Estimates for ideal, clean interfaces

R-3c Ni3C(01-12) on P-3m1 TiTe2(0001) / ML-estimated r2SCAN+rVV10 / work of separation 1.77 J/m²
C2/m Gd3BiO3(100) on F-43m GaAs(100) / ML-estimated r2SCAN+rVV10 / work of separation 1.08 J/m²
film of YZn(110) [Pm-3m] on GaSb(110) [F-43m] / ML-estimated r2SCAN+rVV10 (remark: this method failed a lab check: work of separation) / work of separation 1.89 J/m²
film of Ti2N(110) [P42/mnm] on TaN(10-10) [P-62m] / ML-estimated r2SCAN+rVV10 / work of separation 5.63 J/m²
film of Cu(111) [Fm-3m] on Tb2O2Te(103) [I4/mmm] / ML-estimated r2SCAN+rVV10 (remark: this method failed a lab check: work of separation) / work of separation 1.4 J/m²
Pm-3m LaPb3(110) on P4/mmm BaNb7O9(001) / ML-estimated r2SCAN+rVV10 / work of separation 1.36 J/m²
I41/amd Mo2N(101) on Fm-3m Ca(100) / ML-estimated r2SCAN+rVV10 / work of separation 2.64 J/m²
film of NdGa2(0001) [P6/mmm] on FePt(100) [P4/mmm] / ML-estimated r2SCAN+rVV10 / work of separation 4.01 J/m²
film of Rh(100) [Fm-3m] on NaTlO2(10-14) [R-3m] / ML-estimated r2SCAN+rVV10 (remark: this method failed a lab check: work of separation) / work of separation 1.92 J/m²
P-6m2 TaN(10-10) on Pbcn FeAl3Si2(001) / ML-estimated r2SCAN+rVV10 / work of separation 3.04 J/m²
film of AgInS2(101) [I-42d] on Cs2O(0001) [R-3m] / ML-estimated r2SCAN+rVV10 / work of separation 0.45 J/m²
interface between Co(0001) and NiSi2(111) / ML-estimated r2SCAN+rVV10 (remark: this method has passed no lab check, and failed one on pairs that react) / work of separation 3.54 J/m²